F6NaNiTl in P-31c, no. 163 was studied in ML-r2SCAN+U, where its predicted VBM–CBM gap equals 3.0 eV.
SrTaRh2 in P4/mmm was studied in ML-r2SCAN meta-GGA, where its predicted VBM–CBM gap equals 0.0 eV.